Estimates, from a fitted model

# ML-estimated band gap [electronvolts]
K2Ag0.5Cu0.5SnSe4, 1.61
Ba₀.₉Ca₀.₁CO₃, 6.22
SnS₁.₈Se₀.₂, 1.94
K₀.₉Rb₀.₁Sc₂F₇, 9.12
Mg₂SiS₃.₈₄Te₀.₁₆, 3.70
In₂Na₂SiSe₆, 2.64
PdTa₂Se₂O₄, 0.82
Nd6Bi3S2Cl7O16, 3.64
CoTl₂O₄, 1.59
Tl2SiTe3, 0.85
Ba2MgN2, 1.22
BaSrGeS₄, 3.42
SmH₂NO₅, 4.60
BaKAsS₄, 2.93
PtAgF₂Se₆, 1.39
BaAg₂Se₄Si, 1.79
K₀.₉Na₀.₁DyS₂, 3.79
PSI, 2.31
Zn0.2Ca0.8Ga2H10O9, 5.49
K₀.₉₇Na₀.₀₃GaSe₂, 2.67
AlSmCa₂Se₅ (Cmc2₁), 2.54
KCoSe2 (R-3m), 0.95
KNaP2O6, 7.21
CuCsS₃O, 1.87
K0.97ReAg0.03O4, 3.90
CsCdTe2, 1.71
Zn0.92Mg0.08Se, 2.76
Zn₀.₇₆Co₀.₂₄O, 3.15
SnSe₀.₄S₀.₆, 0.99
MgGeP2, 2.08
Cu2.25Ba0.75B4Pb2O11, 2.41
TbScO₂.₄S₀.₆, 3.96